Estimated by a model fitted to DFT

With ML-estimated r²SCAN+rVV10, we obtain for hexagonal MoC(10-11)/cubic Ir(100) an interfacial work of separation of 5.54 J/m2.

Calculations on cubic ScPt(110)/tetragonal TiAl(001) with ML-estimated r²SCAN+rVV10 yield an interfacial work of separation of 3.74 J/m2.

Calculations on CsCl-type NdHg(100)/cubic ZrN(100) with ML-estimated r²SCAN+rVV10 yield an interfacial work of separation of 1.92 J/m2.

With ML-estimated r²SCAN+rVV10, we obtain for hexagonal Pd2Si(11-21)/chalcopyrite AgGaTe2(110) (remark: this method failed a lab check: work of separation) an interfacial work of separation of 1.11 J/m2.

With ML-estimated r²SCAN+rVV10, we obtain for P4/mmm SrNb4O6(001) on I4/m Ga2Te5(121) (remark: this method failed a lab check: work of separation) an interfacial work of separation of 1.16 J/m2.

With ML-estimated r²SCAN+rVV10, we obtain for TiSi2(001) (Fddd)/tetragonal W5Si3(110) an interfacial work of separation of 4.26 J/m2.

Calculations on η′-Cu6Sn5(001)/trigonal Ta2C(01-11) with ML-estimated r²SCAN+rVV10 yield an interfacial work of separation of 2.66 J/m2.

Calculations on tetragonal TiSb2(101)/tetragonal MoO2(100) with ML-estimated r²SCAN+rVV10 yield an interfacial work of separation of 1.23 J/m2.